A fitted model's guesses for possibly hypothetical materials (not first-principles results):

ML-r2SCAN meta-GGA predicts that the a-HfO₂/Sn₃Ir interface (remark: a learned potential made the glass; this method failed a lab check) has an eWF of 4.2 eV. ML-r2SCAN meta-GGA gives the a-SiO₂/Re₃La interface (remark: a learned potential made the glass; this method failed a lab check) an eWF of 3.2 eV. ML-r2SCAN meta-GGA predicts that the a-SiO₂/crystalline Ru interface (remark: a learned potential made the glass; this method failed a lab check) has an eWF of 4.6 eV. ML-r2SCAN meta-GGA gives largely disordered PbRu on amorphous Al2O3 (remark: a learned potential made the glass; this method failed a lab check) an eWF of 4.1 eV. ML-r2SCAN meta-GGA gives Nb3Co on amorphous HfO2 with 2 O/nm² between them (remark: a learned potential made the glass; this method failed a lab check) an eWF of 3.9 eV. ML-r2SCAN meta-GGA predicts that the a-ZrO₂/crystalline Nb₃Os interface (remark: a learned potential made the glass; this method failed a lab check) has an eWF of 3.8 eV. ML-r2SCAN meta-GGA predicts that Ru3Mg on amorphous SiO2 (remark: a learned potential made the glass; this method failed a lab check) has an eWF of 3.5 eV. ML-r2SCAN meta-GGA gives the a-HfO₂/crystalline V₃Rh interface, with 4.5 interfacial O atoms per nm² (remark: a learned potential made the glass; this method failed a lab check) an eWF of 4.1 eV. ML-r2SCAN meta-GGA predicts that the a-ZrO₂/Ca₃V interface (remark: a learned potential made the glass; this method failed a lab check) has an eWF of 3.6 eV. ML-r2SCAN meta-GGA predicts that the a-HfSiO₄/Os₃Ti interface (remark: a learned potential made the glass; this method failed a lab check) has an eWF of 4.4 eV. ML-r2SCAN meta-GGA gives RhTi on amorphous HfSiO4 (remark: a learned potential made the glass; this method failed a lab check) an eWF of 4.2 eV. ML-r2SCAN meta-GGA gives the a-HfSiO₄/Ga₃Ag interface (remark: a learned potential made the glass; this method failed a lab check) an eWF of 4.2 eV. ML-r2SCAN meta-GGA predicts that the a-SiO₂/VW interface (remark: a learned potential made the glass; this method failed a lab check) has an eWF of 4.0 eV. ML-r2SCAN meta-GGA predicts that the a-Al₂O₃/largely disordered PtTi interface (remark: a learned potential made the glass; this method failed a lab check) has an eWF of 4.0 eV. ML-r2SCAN meta-GGA gives the a-HfSiO₄/MoOs interface (remark: a learned potential made the glass; this method failed a lab check) an eWF of 4.3 eV. ML-r2SCAN meta-GGA gives the a-ZrO₂/crystalline OsRh interface (remark: a learned potential made the glass; this method failed a lab check) an eWF of 4.8 eV. ML-r2SCAN meta-GGA predicts that the a-HfO₂/CrIr interface (remark: a learned potential made the glass; this method failed a lab check) has an eWF of 4.4 eV. ML-r2SCAN meta-GGA predicts that P3Zn on amorphous ZrO2 (remark: a learned potential made the glass; this method failed a lab check) has an eWF of 4.1 eV. ML-r2SCAN meta-GGA predicts that the a-ZrO₂/Mn₃W interface (remark: a learned potential made the glass; this method failed a lab check) has an eWF of 4.2 eV. ML-r2SCAN meta-GGA gives the a-HfO₂/crystalline Zr₃Pb interface (remark: a learned potential made the glass; this method failed a lab check) an eWF of 3.6 eV. ML-r2SCAN meta-GGA gives the a-SiO₂/crystalline NiMoN₂ interface (remark: a learned potential made the glass; this method failed a lab check) an eWF of 4.1 eV. ML-r2SCAN meta-GGA gives the a-Al₂O₃/Ru₃Pb interface (remark: a learned potential made the glass; this method failed a lab check) an eWF of 4.3 eV. ML-r2SCAN meta-GGA gives the a-HfO₂/crystalline TaWN₂ interface, with 4.5 interfacial O atoms per nm² (remark: a learned potential made the glass; this method failed a lab check) an eWF of 4.7 eV. ML-r2SCAN meta-GGA predicts that the a-HfO₂/CdNi interface, with 7 interfacial O atoms per nm² (remark: a learned potential made the glass; this method failed a lab check) has an eWF of 5.0 eV. ML-r2SCAN meta-GGA predicts that AuSi3 on amorphous ZrO2 (remark: a learned potential made the glass; this method failed a lab check) has an eWF of 3.9 eV. ML-r2SCAN meta-GGA gives InTl on amorphous ZrO2 (remark: a learned potential made the glass; this method failed a lab check) an eWF of 3.9 eV. ML-r2SCAN meta-GGA gives the a-Al₂O₃/Cr₃Nb interface (remark: a learned potential made the glass; this method failed a lab check) an eWF of 4.0 eV. ML-r2SCAN meta-GGA predicts that the a-HfO₂/TiSi interface (remark: a learned potential made the glass; this method failed a lab check) has an eWF of 3.7 eV. ML-r2SCAN meta-GGA gives the a-ZrO₂/crystalline ZrN interface, with 2 interfacial O atoms per nm² (remark: a learned potential made the glass; this method failed a lab check) an eWF of 3.6 eV. ML-r2SCAN meta-GGA gives the a-Al₂O₃/crystalline Ni₃Ti interface, with 4.5 interfacial O atoms per nm² (remark: a learned potential made the glass; this method failed a lab check) an eWF of 4.6 eV. ML-r2SCAN meta-GGA gives the a-HfO₂/Y₃Co interface (remark: a learned potential made the glass; this method failed a lab check) an eWF of 3.3 eV. ML-r2SCAN meta-GGA gives the a-Al₂O₃/TaSi₃ interface, with 2 interfacial O atoms per nm² (remark: a learned potential made the glass; this method failed a lab check) an eWF of 4.3 eV.